Calculated results with some random noise added

| Formula | Case | Functional | Binding energy (positive if they attract) (C_O(+3) + Ta_Hf(+1) → C_O–Ta_Hf(+4)) [eV] |
|---|---|---|---|
| m-hafnia | C–Ta defect pair (C_O–Ta_Hf) | approximate HSE | -0.6 |